# ML estimates for real and hypothetical materials

ML-r2SCAN run on amorphous As0.4S0.31Se0.29 (remark: a learned potential made the glass) finished: static relative permittivity = 9.8
ML-r2SCAN run on amorphous Al0.79Ge0.21Ox (remark: a learned potential made the glass) finished: static relative permittivity = 8.9
ML-r2SCAN run on amorphous Ag62Cu23Zr15 oxide (remark: a learned potential made the glass) finished: static relative permittivity = 17.7
ML-r2SCAN run on amorphous B48Si33Na19 oxide (remark: a learned potential made the glass) finished: static relative permittivity = 4.61
ML-r2SCAN run on amorphous Fe43Ba40Zr17 oxide (remark: a learned potential made the glass) finished: static relative permittivity = 14.7
ML-r2SCAN run on amorphous zirconium hafnium barium oxynitride (Zr0.39Hf0.36Ba0.25O1.065N0.457) (remark: a learned potential made the glass) finished: static relative permittivity = 19.9
ML-r2SCAN run on amorphous Ge0.38S0.34Si0.28 (remark: a learned potential made the glass) finished: static relative permittivity = 13.5
ML-r2SCAN run on amorphous Ge0.81Pb0.19Ox (remark: a learned potential made the glass) finished: static relative permittivity = 8.8